# Predictions of a model fitted to DFT for real and hypothetical materials

crystal	space group	system	method	remark	result
W(110) on CuAlO2(01−12) (delafossite structure)	-	-	ML-r2SCAN+rVV10 with HSE06 band edges	-	electron barrier 1.9 eV
Ca3Si8P14	P21/c	-	ML-r2SCAN	-	electronic permittivity by r2SCAN 10
LaPd₃/GaN(0001̄) Schottky contact	-	-	ML-r2SCAN	-	interface energy 1.2 J/m²
In₀.₁₂₅Al₀.₅₆₂₅Ga₀.₃₁₂₅N/InAlN (In fraction 0.125) heterostructure grown on GaN(0001)	-	-	ML-HSE06 + SOC	this method failed a lab check	hole barrier from the first layer into the second 0.2 eV
NaZnBeTlS4	Pc	-	ML-r2SCAN	-	electronic permittivity by r2SCAN 5.5
amorphous cobalt-tantalum-zirconium (79 at.% Co, 14 at.% Ta and 7 at.% Zr)	-	-	ML-r2SCAN	a learned potential made the glass	formation energy 0.0 eV/atom
F₇K₃Sr₂	No. 139	Kᵢ center, at the defect's most favorable μ limit	ML-r2SCAN with HSE06 band edges	further charges may be stable	formation energy with Fermi level in mid gap -1.7 eV
As₄Ga₄HgSe	No. 8	-	ML-HSE06	-	estimated band gap 1.0 eV
Mg₂PtTi₃	No. 166	-	ML-r2SCAN	-	formation energy -0.4 eV per atom
In₃O₆Sn (201)	No. 206	-	ML-r2SCAN+rVV10	-	work function 4.1 eV
OSb₂Se₂ (101̄3)	No. 186	-	ML-r2SCAN+rVV10	-	surface energy 0.3 J/m²
AgAl₃Ga₈Mg₃	No. 71	-	ML-r2SCAN	-	plasma frequency 6.4 eV